Surrogate-model predictions

Task: estimate the estimated r²SCAN result for Hf interstitial migration in GaSb (F-43m) (zinc-blende, q = +4).
Answer: migration barrier 1.68 eV

Q: What does ML-predicted HSE06 give for Re migration by the vacancy mechanism in HfO2 (Pca21) (polar orthorhombic, on Hf's site, paired with a vacancy of Hf, charge -1)?
A: The migration barrier is 3.14 eV.

Task: estimate the ML-estimated r²SCAN result for Au migration by the interstitial mechanism in CaF2 (Fm-3m) (fluorite-type, charge +2).
Answer: migration barrier 1.88 eV

Task: estimate the ML-estimated HSE06 result for Pt migration by the interstitial mechanism in LaAlO3 (R-3c) (rhombohedral, charge +2).
Answer: migration barrier 2.57 eV